Crystal & Symmetry & System & Theory & Remark & Result \\
\hline
Ga7PdBa2 & P-4m2 & - & ML-r2SCAN & - & plasma frequency 4.2 eV \\
SnK3O3 & P-1 & - & ML-r²SCAN+U & - & bulk modulus 33 GPa \\
Mo6AuLi11O24 & P1 & (10-1)-oriented surface & ML-r2SCAN & - & surface energy 0.4 J/m² \\
amorphous Ge64La20Al16 oxynitride with 39% N & - & - & an ML model of a learned potential & - & density 4.6 g/cm³ \\
Imma Zn2SnO4(100) [spinel (110)] on P-3m1 CaCd2Sb2(01-11), fit 2 & - & - & ML-r²SCAN+rVV10 with HSE06 band edges & - & valence offset (film less substrate) -2.9 eV \\
InTi7 & Fm-3m & - & an ML model of the bands' velocities (r²SCAN, with PBEsol's spin-orbit correction) & - & plasma energy in r2SCAN 2.9 eV \\
V3Pt on AlP(001) & - & - & ML-r2SCAN & - & interface energy 1.0 J/m² \\
ZrTi on top of amorphous ZrO2 & - & - & ML-r2SCAN & a learned potential made the glass & unrelaxed work of separation 4.5 J/m² \\